Surrogate-model predictions for materials that may not exist.

[ML-r²SCAN] Nb4Zr8ON3 in No. 164: interband ε2 at 0.5 eV = 74
[ML-r²SCAN] Zn3AuPt4Y2 in No. 123: interband ε2 at 0.5 eV = 74
[ML-r²SCAN] Ni8Sn2As in P4/mmm: interband ε2 at 0.5 eV = 51
[ML-r²SCAN] SnZn5Nb2 in No. 63: interband ε2 at 0.5 eV = 43
[ML-r²SCAN] Ta4GaInB2 in P-6m2: interband ε2 at 0.5 eV = 34
[ML-r²SCAN] Sn4Ag4Ba3 in No. 71: interband ε2 at 0.5 eV = 42
[ML-r²SCAN] GaTi3Y3Ge2 in No. 129: interband ε2 at 0.5 eV = 25
[ML-r²SCAN] Ti8ZrSc3 in No. 160: interband ε2 at 0.5 eV = 72
[ML-r²SCAN] IrNi2Ti in No. 123: interband ε2 at 0.5 eV = 25
[ML-r²SCAN] ordered Hf0.5Zr1.5AlC in No. 156: interband ε2 at 0.5 eV = 27
[ML-r²SCAN] ReNb2N3 in No. 189: interband ε2 at 0.5 eV = 23
[ML-r²SCAN] NbSc6Se2As3 in No. 12: interband ε2 at 0.5 eV = 37
[ML-r²SCAN] VTi4C4 in No. 87: interband ε2 at 0.5 eV = 45
[ML-r²SCAN] Au5AgSi in No. 123: interband ε2 at 0.5 eV = 69
[ML-r²SCAN] ZnTi6Sb2 in No. 189: interband ε2 at 0.5 eV = 46
[ML-r²SCAN] MnZnSi in P-62m: interband ε2 at 0.5 eV = 38